According to ML-r2SCAN meta-GGA, AgSc$_{5}$Se$_{8}$ in P-3m1 has a vib. free energy (1000 K) of -422 meV/atom.

At the ML-r2SCAN meta-GGA level, LaVO4 in I41/amd shows a vib. free energy (1000 K) of -231 meV/atom.